{"formula": "SiS₂", "sg": "Cmce", "case": "(1 0 0) surface plane", "xc": "ML-r2SCAN+rVV10", "surface energy [J/m2]": 0.1}
{"formula": "amorphous Al33Si25B21Cu21 oxide", "xc": "ML-r2SCAN with HSE06's shift", "remark": "a learned potential made the glass; this method failed a lab check", "predicted Tauc gap [eV]": 4.6}